Machine-learning estimates, not calculations

Fe(110) deposited on IrGe4(10-11) by ML-r²SCAN+rVV10 → W_sep 3.4 J m⁻²
VNi3(112) deposited on LaB6(111) by ML-r²SCAN+rVV10 → W_sep 3.1 J m⁻²